Learned estimates of DFT results (not calculations)

Q: What does ML-DFT (r2SCAN) give for the a-SiO2/a-HfO2 interface with Ge–Na oxide interlayer (cation ratio 75:25) (remark: a learned potential made the glass; this method failed a lab check; the HfO2 is largely crystalline)?
A: The shift in threshold voltage is -0.55 V.

Q: What does ML-r2SCAN+rVV10 give for amorphous S90Sn7Hf3 oxide (remark: a learned potential made the glass)?
A: The elastic modulus is 43 GPa.

Task: estimate the ML-r2SCAN, from the Fermi surface result for YCrAl5 [P4/mmm].
Answer: average unscreened plasma frequency 4.0 eV

Q: What does ML-r2SCAN+rVV10 give for a TiTe2 contact to 1L WSSe (Se side down)?
A: The unrelaxed work of separation W_sep is 0.3 J/m².

Task: estimate the ML-r2SCAN+rVV10 result for amorphous Ti68Ba32 oxide (remark: a learned potential made the glass).
Answer: ΔE_f -3.4 eV per atom

Q: What does ML-DFT (r2SCAN) give for SnZnO2 [#152]?
A: The average linear thermal expansion coefficient at room temperature is 9 ppm/°C.

Q: What does ML-r2SCAN+rVV10 with HSE06 band edges give for the I4/mcm Mo2B(101)/Ia-3 La2O3(110) contact (remark: this method failed a lab check)?
A: The n-SBH is 1.2 eV.

Task: estimate the ML-r2SCANh result for Cu16Zn8RuSi7Te16S16 [#3].
Answer: ΔE_f -0.5 eV per atom

Q: What does ML-DFT (r2SCAN) give for CdCuAgGeS4 [P1] (remark: without LO-TO splitting)?
A: The maximum zone-center phonon frequency (no LO-TO splitting) is 381 cm⁻¹.

Task: estimate the ML-r2SCAN+U result for Sn2As2O7 [#1].
Answer: CBM effective mass 1.1 m_e

Task: estimate the ML-DFT (r2SCAN) result for As3Mo/a-Al2O3 (remark: a learned potential made the glass; this method failed a lab check).
Answer: effective work function (EWF) 4.6 eV

Task: estimate the ML-DFT (r2SCAN) result for Mg4Pt3Sn [#123].
Answer: compression modulus 99 GPa

Q: What does ML-r2SCAN+rVV10 give for BAsH6 [#146]?
A: The predicted E_gap is 5.7 eV.

Task: estimate the ML-r2SCAN with hybrid band edges result for a film of a-NbO1.82P0.45 on GaN (remark: a learned potential made the glass; this method failed a lab check).
Answer: CBO (insulator relative to the semiconductor) 0.9 eV

Q: What does ML-r2SCAN+rVV10 give for a-B0.3Ba0.27W0.26Al0.17O0.841N0.609 (remark: a learned potential made the glass)?
A: The mass per unit volume is 5.1 g/cm³.

Task: estimate the ML-r2SCAN+rVV10 result for Bi4SiSe7 [#164] (remark: without LO-TO splitting).
Answer: maximum zone-center phonon frequency (no LO-TO splitting) 239 cm⁻¹

Task: estimate the ML-DFT (r2SCAN) result for In(SeH)Se [#33].
Answer: isotopically pure average lattice thermal conductivity at room temperature (r2SCAN, BTE) 2.1 W/m·K

Task: estimate the ML-r2SCAN+rVV10 result for a-(Nb2O5)0.67(Ga2O3)0.22(Ta2O5)0.11 (remark: a learned potential made the glass).
Answer: ΔE_f -2.7 eV per atom

Task: estimate the ML-r2SCAN+U result for Sr14CuInO16 [#47].
Answer: ΔE_f -2.8 eV per atom

Q: What does ML-r2SCAN+rVV10 give for a-(HfO2)0.812(MgO)0.146(Ta2O5)0.042 (remark: a learned potential made the glass)?
A: The mass per unit volume is 8.9 g/cm³.

Task: estimate the ML-r2SCAN+rVV10 with HSE06 band edges result for Os(0001) in contact with Mg2SiO4(100).
Answer: n-SBH 3.7 eV

Q: What does ML-r2SCAN on a learned potential's paths give for In diffusion via vacancies in Ba5Cu2In [#140] (path: the easiest)?
A: The migration energy ΔE_m is 1.4 eV.

Task: estimate the ML-DFT (r2SCAN) result for Pt5SnSi [#123].
Answer: Drude plasma energy ħΩ_p 3.0 eV

Task: estimate the ML-DFT (r2SCAN) result for Ca and Ni on each other's sites in NiCa [Pm-3m] (charge: 0).
Answer: antisite pair formation energy (nearby sites) 2.9 eV

Task: estimate the ML-DFT (r2SCAN) result for AgZr/a-SiO2 (remark: a learned potential made the glass; this method failed a lab check).
Answer: effective work function (EWF) 3.8 eV

Task: estimate the ML-r2SCAN+rVV10 result for Sr3RhO [#221].
Answer: shear modulus 28 GPa

Task: estimate the ML-r2SCAN on a learned potential's paths result for F diffusion via vacancies in CaF2 [#136] (ion charge: -1, path: the easiest).
Answer: migration energy ΔE_m 0.3 eV

Task: estimate the ML-DFT (r2SCAN) result for Sr3Zr3CoB6O20 [#163].
Answer: compression modulus 114 GPa

Task: estimate the ML-DFT (r2SCAN) result for amorphous Si45Mg29Sr26 oxynitride with 36% N (remark: a learned potential made the glass).
Answer: formation energy E_f -2.3 eV per atom

Task: estimate the ML model of the study of a defect (r2SCAN, against HSE06's band edges) result for a Nb-on-Ti substitution (NbTi) in Pb2ZrTiO6 [#107] (remark: further charges may be stable).
Answer: defect formation energy E_f (E_F at midgap, most favorable chemical potentials) 0.1 eV

Task: estimate the ML-r2SCAN with HSE06 band edges result for Cr3Si on 3C-SiC(110) (remark: this method failed a lab check).
Answer: n-SBH 0.5 eV

Q: What does ML-r2SCAN+rVV10 give for the Pmmn CuTe(001)/C2 BaTi2O5(001) interface (remark: this method failed a lab check)?
A: The work of interfacial separation is 0.3 J/m².